ML-r²SCAN gives paired Sc-on-Ni and Ni-on-Sc antisites in BaNiSc [Pnma] (charge: 0) a defect formation energy E_form of a closely spaced antisite pair of 1.70 eV.

ML-r²SCAN predicts that paired Ga-on-Pd and Pd-on-Ga antisites in TaPdGa [Pnma] (charge: 0) has a defect formation energy E_form of a closely spaced antisite pair of 1.00 eV.

ML-r²SCAN gives paired Sc-on-Al and Al-on-Sc antisites in Sc₆AlTe₂ [P6̄2m] (charge: 0) a defect formation energy E_form of a closely spaced antisite pair of 1.80 eV.

ML-r²SCAN gives paired Ge-on-Ba and Ba-on-Ge antisites in Ba₃Ge [Pm3̄m] (charge: 0) a defect formation energy E_form of a closely spaced antisite pair of 2.64 eV.